Rough figures, taken from calculations and perturbed at random.

At the approximate DFT-r2SCAN level, the metastable (0/1+) thermodynamic transition level above the valence band edge for S_C-O_i in 4H-SiC (P6_3mc) is 0.15 eV.
In the approximate DFT-r2SCAN description of C_O-v_O in bixbyite In2O3 (Ia-3), the metastable (1+/2+) thermodynamic transition level above the valence band edge is 0.9 eV.
The metastable (2−/1−) thermodynamic transition level above the valence band edge for La_Al-O_i in α-Al2O3 (R-3c), according to approximate DFT-r2SCAN, is 3.1 eV.
Checked the approximate DFT-HSE06 metastable (2−/1−) thermodynamic transition level above the valence band edge for v_O-v_O in ordered Hf0.5Zr0.5O2 (Pc, ordered alloy phase) and got 5.2 eV.
If approximate DFT-HSE06 is used for Zr_Y-H_i in cubic Y2O3 (Ia-3), the resulting metastable (0/1+) thermodynamic transition level above the valence band edge is 1.6 eV.
According to approximate DFT-r2SCAN, the metastable (1−/0) thermodynamic transition level above the valence band edge for S_O-Zn_Ga in monoclinic Ga2O3 equals about 0.89 eV.
Modelling N_O-Sn_In in ZnGaInO4 (P2/m, ordered alloy phase) with approximate DFT-r2SCAN, one finds that the metastable (1+/2+) thermodynamic transition level above the valence band edge is about -0.33 eV.
What does approximate DFT-HSE06 give for the metastable (0/1+) thermodynamic transition level above the valence band edge of F_O-F_O in alpha-BeO? about 6.85 eV.
Density functional theory with approximate DFT-HSE06 puts the metastable (2−/1−) thermodynamic transition level above the valence band edge for B on Be's site next to interstitial H in wurtzite BeO (P63mc) at 7.45 eV.
